formula  symmetry  method  cohesive energy [eV/atom]
HfTiSiO<sub>6</sub>  P4/mnc  ML-DFT (r2SCAN)  6.9